Output of a DFT surrogate

[an ML model of a dielectric-dependent hybrid + spin-orbit coupling] junction between β-AlIn₀.₂₅Ga₀.₇₅O₃ and β-Al₀.₂₅In₀.₂₅Ga₁.₅O₃, coherently strained to (001)-oriented β-Al₀.₇₅Ga₁.₂₅O₃ (remark: this method failed a lab check): VBO (first layer − the second layer) = -0.16 eV
[ML-DFT (PBEsol)] Hf2Th2Se3S3 (P-3m1), (10-10) surface: E_vac − E_F = 3.87 eV
[ML-r2SCAN meta-GGA] crystalline ScC on amorphous HfO2 with 4.5 O/nm² between them (remark: a learned potential made the glass; this method failed a lab check): gate electrode EWF = 3.46 eV
[ML-HSE06 + spin-orbit coupling] junction between Al₀.₈₁₂₅In₀.₁₈₇₅P₀.₈₇₅Sb₀.₁₂₅ and In₀.₃₇₅Al₀.₆₂₅P, coherently strained to (110)-oriented InP (remark: this method failed a lab check): VBO (first layer − the second layer) = 0.25 eV
[an ML model of the study of a defect (r²SCAN, against HSE06's band edges)] hexagonal magnesium boron nitride, selenium in an interstitial position (remark: further charges may be stable): formation energy of the defect with the Fermi level at mid-gap, under growth conditions that favour it = 4.34 eV
[ML-r2SCAN meta-GGA] Hf₅Si₃/Si (001), with O segregated at the interface: interface energy = 0.10 J/m^2
[ML-r²SCAN+rVV10] bilayer NbNi2Te2 (remark: this method failed a lab check): W_sep = 0.376 J/m^2
[ML-r²SCAN, quasi-harmonic to first order] BaSrYTaO₆ (Pc, #7): direction-averaged linear expansion coefficient α_L(300 K) computed with the r2SCAN functional = 8.1 ×10⁻⁶ K⁻¹